At the ML-r²SCAN level, the (001) Ag3TlSe2 surface [C2/m] shows a valence band maximum below the vacuum level of 4.15 eV.
According to ML-r²SCAN with HSE06 band edges, Fe on Mg's site in MgSeO3 [Pnma] (remark: further charges may be stable) has an E(1+/0) - E_VBM of 1.80 eV.